Properties predicted by machine learning for materials that may not exist

Calculations on Pnma BiCuS2(001) on Pnma Sb2Se3(100), fit 2 with ML-r²SCAN+rVV10 yield a shortest distance across of 2.46 Å.
With ML-r²SCAN+rVV10, we obtain for the cubic LaPd3(100)/cubic BaZrO3(100) interface a shortest distance across of 2.39 Å.
With ML-r²SCAN+rVV10, we obtain for the orthorhombic WTe2(001)/cubic GaSb(110) interface a shortest distance across of 3.65 Å.
With ML-r²SCAN+rVV10, we obtain for the tetragonal ZrH2(101)/cubic CoSi2(110) interface a shortest distance across of 1.88 Å.
With ML-r²SCAN+rVV10, we obtain for the full-Heusler Co2FeAl(111)/orthorhombic La3TaO7(110) interface a shortest distance across of 1.84 Å.
Calculations on the tetragonal Ta4N5(100)/orthorhombic ZrSi(010) interface with ML-r²SCAN+rVV10 yield a shortest distance across of 2.00 Å.
With ML-r²SCAN+rVV10, we obtain for the trigonal SnSe2(0001)/hexagonal AlN(10-10) interface a shortest distance across of 2.54 Å.
With ML-r²SCAN+rVV10, we obtain for the tetragonal Ba3SiO5(001)/monoclinic NiWO4(120) interface a shortest distance across of 1.80 Å.
Calculations on the H-phase Ti2AlN(0001)/trigonal ZrSe2(0001) interface with ML-r²SCAN+rVV10 yield a shortest distance across of 2.47 Å.
Calculations on the hexagonal C(0001)/A-Nd2O3(0001) interface with ML-r²SCAN+rVV10 yield a shortest distance across of 3.16 Å.
Calculations on the P-Ti3AlC(100)/cubic YPd3(100) interface, fit 2 with ML-r²SCAN+rVV10 yield a shortest distance across of 2.23 Å.
With ML-r²SCAN+rVV10, we obtain for the hexagonal Mg(10-10)/trigonal CaCd2P2(0001) interface a shortest distance across of 2.64 Å.
With ML-r²SCAN+rVV10, we obtain for the cubic BaSnO3(110)/orthorhombic AgCu2PS4(010) interface a shortest distance across of 1.95 Å.
With ML-r²SCAN+rVV10, we obtain for the tetragonal Sr2ZnN2(001)/tetragonal AlInAs2(100) [zincblende (110)] interface a shortest distance across of 2.17 Å.
Calculations on F-43m GaN(110) on P4/mmm K2PtCl4(001) with ML-r²SCAN+rVV10 yield a shortest distance across of 2.58 Å.
Calculations on P63/mmc Ru2B3(10-11) on C2/c ZnSiO3(110), fit 2 with ML-r²SCAN+rVV10 yield a shortest distance across of 1.40 Å.
Calculations on Pm-3m VRh3(111) on R-3m Sr3As2O8(0001) with ML-r²SCAN+rVV10 yield a shortest distance across of 2.05 Å.
With ML-r²SCAN+rVV10, we obtain for the tetragonal NbP(001)/cubic LaP(100) interface a shortest distance across of 2.50 Å.
With ML-r²SCAN+rVV10, we obtain for Pm-3m TlBr(110) on F-43m ErAuSn(110) a shortest distance across of 2.76 Å.
Calculations on the cubic Ar(111)/cubic CeO2(111) interface with ML-r²SCAN+rVV10 yield a shortest distance across of 3.48 Å.
With ML-r²SCAN+rVV10, we obtain for the hexagonal AlN(10-10)/cubic GaP(110) interface a shortest distance across of 1.92 Å.
With ML-r²SCAN+rVV10, we obtain for the cubic Si(110)/orthorhombic Mg2GeO4(100) [spinel (110)] interface a shortest distance across of 1.68 Å.
Calculations on the tetragonal TaO2(100)/hexagonal YB2(10-11) interface, fit 4 with ML-r²SCAN+rVV10 yield a shortest distance across of 1.57 Å.
With ML-r²SCAN+rVV10, we obtain for Fm-3m Ir(110) on Fm-3m TaC(100) a shortest distance across of 2.09 Å.
Calculations on the cubic ZnS(110)/monoclinic ZnV2O6(10-1) interface with ML-r²SCAN+rVV10 yield a shortest distance across of 2.03 Å.
With ML-r²SCAN+rVV10, we obtain for the hexagonal CuScO2(11-20)/trigonal Ta2C(0001) interface a shortest distance across of 2.05 Å.
Calculations on Fm-3m Al(110) on R-3m PtTe(0001) with ML-r²SCAN+rVV10 yield a shortest distance across of 2.69 Å.
With ML-r²SCAN+rVV10, we obtain for the face-centered cubic Pt(100)/cubic CdS(110) interface, fit 2 a shortest distance across of 2.28 Å.
With ML-r²SCAN+rVV10, we obtain for the hexagonal Sr(10-11)/orthorhombic Sr2Ge(100) interface a shortest distance across of 3.28 Å.
With ML-r²SCAN+rVV10, we obtain for the B2 PrHg(110)/tetragonal ScVO4(100) interface a shortest distance across of 2.32 Å.
With ML-r²SCAN+rVV10, we obtain for P-421m AgYTe2(100) on I41/amd CaCrO4(110) a shortest distance across of 2.15 Å.
With ML-r²SCAN+rVV10, we obtain for the orthorhombic PtGe(001)/rhombohedral Ti2O3(01-12) interface a shortest distance across of 2.03 Å.